Surrogate-model predictions

{"compound": "P42/mnm GeO2(101) on P63mc BeO(10-10)", "method": "estimated r²SCAN+rVV10", "work of separation [J/m^2]": 1.7}
{"compound": "tetragonal Sn(110) on top of hexagonal Mg(101̄0)", "method": "estimated r²SCAN+rVV10", "work of separation [J/m^2]": 1.3}